{"formula": "InBi/a-SiO2 interface", "xc": "ML-DFT-r2SCAN", "remark": "a learned potential made the glass", "work of separation with slabs frozen at the interface geometry [J/m^2]": 0.05}
{"formula": "Ho3Si4Te", "sg": "P-6m2", "xc": "ML-DFT-r2SCAN", "remark": "4f levels left out", "estimated band gap [eV]": 0.00}
{"formula": "orthorhombic Ni2Si(001)/tetragonal SnF4(001)", "xc": "ML-r²SCAN+rVV10 with HSE06 band edges", "remark": "this method failed a lab check", "n-type Schottky barrier height [eV]": 0.11}
{"formula": "Li2ZnHfNb2W3O18", "sg": "#1", "xc": "ML-DFT-r2SCAN", "remark": "without LO-TO splitting", "maximum zone-center phonon frequency (no LO-TO splitting) [1/cm]": 956}
{"formula": "GeAsO4", "sg": "Cmmm", "xc": "ML-DFT-HSE06", "optical dielectric constant": 4.50}
{"formula": "Ir3Pt/a-Al2O3 interface", "xc": "ML-DFT-r2SCAN", "remark": "a learned potential made the glass", "work of separation with slabs frozen at the interface geometry [J/m^2]": 1.34}
{"formula": "RuHgF5", "sg": "C2/c", "xc": "ML-r²SCAN+U", "shear modulus μ [GPa]": 13.5}
{"formula": "tetragonal SnO2(100) with an orthorhombic ZrSi2(010) overlayer", "xc": "ML-r²SCAN+rVV10", "remark": "this method failed a lab check", "separation work [J/m^2]": 3.08}
{"formula": "PtGa2 on diamond(111)", "xc": "ML-DFT-r2SCAN", "interface energy [J/m^2]": 3.67}
{"formula": "Cs2BeAlGeO4(AsO4)", "sg": "P21", "case": "neutral O vacancy, O-rich", "xc": "ML-DFT-r2SCAN", "formation energy [eV]": 2.52}
{"formula": "LaNiSn2Pd7", "sg": "#123", "xc": "ML-DFT-r2SCAN", "intraband plasma frequency [eV]": 3.17}
{"formula": "RaU2Sn2Ge4Rh4", "sg": "#166", "xc": "ML-DFT-r2SCAN", "estimated band gap [eV]": 0.00}
{"formula": "In0.125Ga0.875As/AlAs0.1875P0.8125 heterojunction on InP(001)", "xc": "ML-HSE06 + SOC", "remark": "this method failed a lab check", "Ec(AlAs0.1875P0.8125) - Ec(In0.125Ga0.875As) [eV]": 0.18}
{"formula": "Sm3In5Se12", "sg": "#13", "xc": "ML-r²SCAN+rVV10", "me* [m_0]": 0.36}
{"formula": "C12H24MgO2", "sg": "#2", "case": "C-site vacancy (VC)", "xc": "ML-DFT-HSE06", "remark": "further charges may be stable", "donor level (+/0) above Ev [eV]": 0.48}
{"formula": "amorphous titanium boron aluminum oxynitride (Ti0.6B0.29Al0.11O1.4N0.267)", "xc": "ML-r²SCAN with HSE06's shift", "remark": "a learned potential made the glass; this method failed a lab check", "estimated Tauc optical gap [eV]": 3.61}